Values estimated by a neural network for materials that may not exist:

formula  functional  remark  result
Al0.125Ga0.875As/Al0.25Ga0.75As0.875P0.125 on AlAs0.3125P0.6875(001)  ML-HSE06 + SOC  this method failed a lab check  band offset CBM(Al0.25Ga0.75As0.875P0.125) − CBM(Al0.125Ga0.875As) 0.09 eV
In0.625Al0.25Ga0.125As/In0.125Al0.8125Ga0.0625As, pseudomorphic on In0.25Al0.75As(001)  ML-HSE06 + SOC  this method failed a lab check  band offset CBM(In0.125Al0.8125Ga0.0625As) − CBM(In0.625Al0.25Ga0.125As) 0.53 eV